These calculated values have been blurred a little, so none is exact.

This section concerns antimony substituted for arsenic or phosphorus at the interface between In$_{0.5}$Al$_{0.5}$As and the InP(001) substrate (at a coverage of 1.43 × 10¹⁴ atoms cm⁻²), whose shift of the band offsets (In0.5Al0.5As less InP) in approximate HSE is about 0.00 eV.
The shift of the band offsets (In0.5Al0.5P less In0.5Ga0.5P) for scandium incorporated on aluminum, gallium or indium sites at the interface between In$_{0.5}$Al$_{0.5}$P and the In$_{0.5}$Ga$_{0.5}$P(001) substrate (at a coverage of 1.55 × 10¹⁴ atoms cm⁻²), according to approximate r²SCAN, is about 0.00 eV.
Checked the approximate r²SCAN shift of the band offsets (Al0.25Ga0.75N less GaN) for scandium substituted for aluminum or gallium at the interface between Al$_{0.25}$Ga$_{0.75}$N and the GaN(0001) substrate (at a coverage of 0.95 × 10¹⁴ atoms cm⁻²) and got 0.02 eV.
Property: shift of the band offsets (Si0.5Ge0.5 less Si); system: an interfacial C_Ge or C_Si defect in the Si$_{0.5}$Ge$_{0.5}$/Si(001) heterostructure (at a coverage of 0.84 × 10¹⁴ atoms cm⁻²) (remark: the alloy is an ordered stand-in); approximate r²SCAN value: about 0.01 eV.
